Machine-learning estimates, not calculations

Calculations on orthorhombic BaCu$_2$Se$_2$ (100) with a hexagonal MnTe (0001) overlayer with estimated r2SCAN+rVV10 yield a work per unit area to separate the interface into two free surfaces of 0.9 J/m^2.
Calculations on hexagonal Tb (0001) with a cubic Cu$_3$Au (111) overlayer with estimated r2SCAN+rVV10 yield a work per unit area to separate the interface into two free surfaces of 3 J/m^2.